Estimates, from a fitted model

Columns: ML-estimated Poisson's ratio σ; ML-estimated Debye temperature [K]; ML-estimated polycrystalline bulk modulus [gigapascals]; ML-estimated point of fusion [K]; ML-estimated enthalpy of formation [eV per atom]
Nb2YbC = 0.30 289 143 2075 -0.47
TaTiNbC3 = 0.21 719 293 3357 -0.86
MoSe2C2 = 0.25 216 23.9 1031 -0.01
Cd0.0428Mn1.0282Ag0.02Zn0.009Te = 0.31 191 38.1 1299 -0.52
Ta2B2O = 0.24 508 296 2822 -1.33
NbO7Tm3 = 0.27 435 143 2342 -3.67
Mg3Co2Ge3O12 = 0.29 619 169 1897 -2.24
KZrSe2 (space group #166) = 0.25 250 51 1614 -1.63